Estimates, from a fitted model

# ML-estimated E_g [eV]; ML-estimated volume per atom V₀ [Å³]; ML-estimated melting temperature [kelvin]; ML-estimated highest optical phonon frequency [cm⁻¹]; ML-estimated energy of formation [eV/atom]
Al0.02Ga0.98P = 2.27, 20.3, 1634, 393, -0.52
MgCaMnO4 (space group Imma) = 1.94, 11.06, 1899, 697, -2.70
KSbP2O6 = 4.16, 15.93, 879, 1102, -2.19
Pb0.92In0.08S = 0.80, 26.0, 1194, 141, -0.50
LiTm(MoO3)2 = 1.02, 11.19, 1618, 794, -2.61
Fe2Ni3Se6O18 = 2.71, 12.86, 995, 864, -1.13
TlMgAsS3 = 2.22, 23.9, 821, 406, -0.72
Na0.5GePb1.75S3.96O0.04 = 2.09, 24.7, 1017, 459, -0.60